Estimates for ideal, clean interfaces

Fm-3m MnSe(100) on I4/mmm Sr2TiO4(001) was studied in ML-r2SCAN+rVV10, where its ideal work of separation (W_sep) equals 1.3 J/m2.

Fm-3m Rb2SnCl6(111) on P63/mmc SrIn2P2(0001) was studied in ML-r2SCAN+rVV10, where its ideal work of separation (W_sep) equals 1 J/m2.

a P3221 SiO2(10-11)/Fm-3m NaH(100) stack was studied in ML-r2SCAN+rVV10, where its ideal work of separation (W_sep) equals 2.1 J/m2.

an I41/a SrMoO4(001)/P21/c ZnAs2(100) stack was studied in ML-r2SCAN+rVV10, where its ideal work of separation (W_sep) equals 0.6 J/m2.

Within ML-r2SCAN+rVV10, a Pm-3m NdCd(110)/P4/mmm MnPt(110) stack is found to have an ideal work of separation (W_sep) of 2.9 J/m2.

a Fd-3m LaRh2(110)/Fd-3m La2Hf2O7(110) stack was studied in ML-r2SCAN+rVV10 (remark: this method failed a lab check: work of separation), where its ideal work of separation (W_sep) equals 1.3 J/m2.

Pmmn Cu3Sn(100) on P4/mmm FePt(101) was studied in ML-r2SCAN+rVV10, where its ideal work of separation (W_sep) equals 3.3 J/m2.

Within ML-r2SCAN+rVV10, an Aem2 Bi2TeO5(100)/Fm-3m LiBr(100) stack is found to have an ideal work of separation (W_sep) of 0.5 J/m2.

Within ML-r2SCAN+rVV10, a P4/nmm LaOCl(001)/R-3m TlErS2(0001) stack is found to have an ideal work of separation (W_sep) of 0.2 J/m2.

Within ML-r2SCAN+rVV10, rutile-structured TiO2(100) covered by Al(001) (remark: this method failed a lab check: a work of adhesion's change between two substrates) is found to have a separation work of 1.2 J/m2.

Within ML-r2SCAN+rVV10, a P6222 NbGe2(0001)/F-43m GaSb(110) stack (remark: this method failed a lab check: work of separation) is found to have an ideal work of separation (W_sep) of 1.4 J/m2.

Within ML-r2SCAN+rVV10, a P6/mmm LaCu2(0001)/Fm-3m GdSb(100) stack is found to have an ideal work of separation (W_sep) of 1.9 J/m2.